Output of a DFT surrogate for known or invented materials

[ML-r2SCAN] titanium nickel nitride (Ti2NiN3) (space group P-4m2), (111) slab: electron work function = 4.16 eV
[ML-r2SCAN] scandium palladium germanide (ScPd2Ge2) (space group I4/mmm), (105) slab: electron work function = 4.24 eV
[ML-r2SCAN] niobium tantalum carbide (Nb2Ta2C3) (space group C2/m), (100) slab: electron work function = 5.07 eV
[ML-r2SCAN] strontium tantalum oxide (SrTa4O8) (space group Pmm2), (100) slab: electron work function = 3.02 eV
[ML-r2SCAN] B8C12Ca3Na (space group Pmm2), (001) slab: electron work function = 2.52 eV
[ML-r2SCAN] intermetallic ZrAu3 (space group Pmmn), (120) slab: electron work function = 4.55 eV
[ML-r2SCAN] zinc scandium ruthenium oxide (Zn6ScRu2O12) (space group C2/m), (111) slab: electron work function = 4.82 eV
[ML-r²SCAN+rVV10] bismuth hafnium selenide (BiHfSe) (space group C2/m), (10-1) slab: electron work function = 4.32 eV
[ML-r2SCAN] intermetallic Mg6RuGa2 (space group P-62m), (10-10) slab: electron work function = 3.66 eV
[ML-r2SCAN] intermetallic PdZn3 (space group Pm-3m), (221) slab: electron work function = 4.47 eV
[ML-r2SCAN] cesium strontium niobium oxide (Cs4Sr2Nb4O11) (space group Fmm2), (101) slab: electron work function = 1.98 eV
[ML-r2SCAN] lutetium selenide (Lu6Se5) (space group C2/m), (001) slab: electron work function = 3.45 eV